Learned estimates of DFT results for possibly hypothetical materials

Crystal, Theory, Remark, Interfacial cleavage energy [J m-2]
Rh(111) on TiC(110) (rock salt structure), ML-r2SCAN+rVV10, this method failed a lab check, 5.29
Ga(010) on top of C(110) (diamond structure), ML-r2SCAN+rVV10, this method failed a lab check, 3.15
Ag(001) on top of YAlO3(001) (orthorhombic perovskite type), ML-r2SCAN+rVV10, this method failed a lab check, 0.90
Na(110) on PdSi(011) (MnP structure), ML-r2SCAN+rVV10, this method failed a lab check, 1.54
Pd(001) on top of CaO(110) (rock salt type), ML-r2SCAN+rVV10, this method failed a lab check, 1.78
AgMg(110) on top of TaC(001) (rock salt type), ML-r2SCAN+rVV10, this method failed a lab check, 1.65
Mg(0001) on Pd-ended PdCoO2(0001) (delafossite structure), ML-r2SCAN+rVV10, this method failed a lab check, 4.75
CoAl(110) on top of Si2N2O(110) (sinoite type), ML-r2SCAN+rVV10, this method failed a lab check, 1.95